Estimates, from a fitted model

# ML-estimated thermal conductivity κ [W/(m K)]; ML-estimated average volume per atom [Å³/atom]; ML-estimated incompressibility [gigapascals]; ML-estimated Debye temperature [K]; ML-estimated Youngs modulus [gigapascals]
EuGaNb2Rh2O11 | 2.82, 11.5, 181, 452, 191
Nd2Pd2SBr4O18 | 1.68, 15.7, 37.1, 247, 45.9
Zr0.38Ti0.62CoSb | 13.3, 17.6, 133, 399, 195
LiAlS2 | 10.4, 19.7, 50, 420, 60
ZnP | 3.11, 17.5, 80, 380, 123
BeGeAs2 | 37.1, 19.6, 78, 410, 128
KSnBi | 1.98, 38, 22.8, 154, 30.7
NiAgSb2 | 33.9, 19.9, 84, 231, 91
LuGa3O6 | 7.1, 11.3, 173, 488, 212
CdNbF7 | 1.58, 14.4, 30.5, 275, 51
TaVAg4 | 19.8, 16.6, 127, 234, 129
InSi7 | 16.7, 20, 89, 455, 122
CsSrIn2Br9 | 0.363, 36, 12.0, 123, 16.4
Zr0.86Y0.14O1.926 | 2.25, 11.8, 179, 548, 215
LuCu3 | 48.6, 15.4, 103, 253, 104
KOsCl5 | 1.08, 27, 12.3, 145, 15.8